{"compound": "V2C on GaN(0001)", "method": "ML-r²SCAN with HSE06 band edges", "remark": "this method failed a lab check", "electron Schottky barrier [eV]": 0.48}
{"compound": "TiNi₂Ga/Si(111) interface, with B segregated at the interface", "method": "ML-r²SCAN with HSE06 band edges", "remark": "this method failed a lab check", "electron Schottky barrier [eV]": 0.44}
{"compound": "Hf₃Rh₅/SiGe(110) interface", "method": "ML-r²SCAN with HSE06 band edges", "remark": "this method failed a lab check", "electron Schottky barrier [eV]": 0.70}
{"compound": "Zr5Si3 on Ge(001)", "method": "ML-r²SCAN with HSE06 band edges", "remark": "this method failed a lab check", "electron Schottky barrier [eV]": 0.50}